Estimates from a network trained on simulations for materials that may not exist (not calculations).

[ML-DFT (r2SCAN)] LuMo3S3 in P42/mmc: ε2^inter(0.75 eV) = 6
[ML-hybrid DFT (HSE06)] Zr(NH3)2C2O4 in C2/c: below-gap reflectance = 0.062
[ML-r2SCAN+U] BeNiGeO₄ in P4₁22: μ_0M_s = 0.00 T
[ML-r2SCAN + spin-orbit coupling] C₁₂H₁₃NO₄ in P-1: valence-band spin-splitting coefficient α = 0.000 eV Å
[ML-r2SCAN+rVV10] Ba₄Ir in Cmmm: wavelength of the reflectance dip = 476 nm
[ML-DFT (r2SCAN)] MgTa₄Cu₅ in P4/mmm: estimated fundamental gap including spin–orbit effects = 0.0 eV
[ML-DFT (r2SCAN)] PuRuC₂ in Amm2: stiffness coefficient c12 = 107 GPa
[ML-DFT (r2SCAN)] Ba₃BiTe₂O₉ in P-3m1: smallest intraband plasma frequency = 2.1 eV